Gd2IrO6 (space group P212121), Ir vacancy / ML-HSE (remark: further charges may be stable) / transition level above valence band (0/-1) 1.36 eV
Ge(100) on top of AgIn5Se8(001) / ML-r²SCAN+rVV10 with HSE06 band edges / valence offset (film less substrate) 1.20 eV
Tm(0001)/Th(111) interface / ML-r²SCAN+rVV10 (remark: this method failed a lab check) / work of separation 2.42 J/m²
aluminium (space group P63/mmc, #194), dilute Nb impurity / ML-r²SCAN / heat of solution from its element -1.04 eV